At the ML-r2SCAN level, monoclinic ZnNa3F6 (P2_1/c) shows an elastic constant (C66) of 23.2 GPa.
According to ML-r2SCAN, monoclinic CaTlO2F (P2_1/m) has an elastic constant (C66) of 25.1 GPa.